Note: every value here is a machine-learned estimate of the named method's result; none was calculated or measured. Some random noise has been added.

We report the ML-predicted r2SCAN segregation energy (final minus initial energy as the dopant leaves the semiconductor interior for the best interface site) for the S_i defect sitting between the Sc2Sb film and the SiGe(001) surface (remark: an idealized interface) as about -5.0 eV.
For the NiAl(110)/Y-ended aluminium diboride-type YB2(0001) boundary decorated with F at 0.56 monolayer coverage (remark: not checked against measurements), the relaxed work of separation (cost per unit area of detaching the film, with the impurity on the more favourable face) expected from ML-predicted r2SCAN is 0.0 J/m².
The ML-predicted r2SCAN result for the interfacial dopant segregation energy of one Au atom in an interstitial position placed at the YIn3-on-Si(001) interface (remark: an idealized interface) is about -3.8 eV.
Note that the ML-predicted HSE06 neutral-state binding energy for the nearest-neighbour configuration of Ni occupying one Si site and one Ge atom in place of a host Si atom in silicon is -0.1 eV.
For N on the O sublattice adjacent to Co at an interstitial site in Al2O3 (R-3c) (remark: all defects neutral), the defect-defect binding energy expected from ML-predicted HSE06 is 6.1 eV.
The ML-predicted HSE06 number for the binding energy (separated minus paired, all defects neutral) of wurtzite AlN with the Sn_Al substitutional defect sitting right next to a single Pd interstitial is 0.8 eV.
Property: defect-defect binding energy; system: the B-on-Si substitution directly beside the Zn interstitial in silicon (remark: all defects neutral); ML-predicted HSE06 value: 1.66 eV.
Next is RuAl(110) on MgAl2O4(001) (spinel structure) with 1.4e15 atoms/cm² of Cl between them (remark: this method failed a lab check: a work of adhesion's change between two substrates), where ML-predicted r2SCAN+rVV10 puts the work of separation (relaxed separated slabs minus the joined interface, per unit area, with the impurity on its preferred side) at 0.5 J/m².
When the first-neighbour pair formed by one Sc atom in an interstitial position and the Ba_Sr substitutional defect in tetragonal SrTiO3 is treated with ML-predicted HSE06, the pair stabilization energy (energy saved by combining two neutral defects into a neutral complex) is 0.6 eV.
ML-predicted HSE06 | an extra Ag atom between lattice sites next to one Ag atom in place of a host Al atom in AlAs | binding energy (energy released when two neutral defects form a neutral pair) | 2.02 eV
